Machine-learning estimates, not calculations

Pt(001) on C(111) (diamond structure)
functional: ML-estimated r²SCAN+rVV10
remark: this method failed its lab check
work of separation (WoS): 2.3 J m-2

Al3Sc(111) on MoB2(01−12) (rhombohedral MoB2 structure)
functional: ML-estimated r²SCAN+rVV10
remark: this method has passed no lab check, and failed one on pairs that react
work of separation (WoS): 3.2 J m-2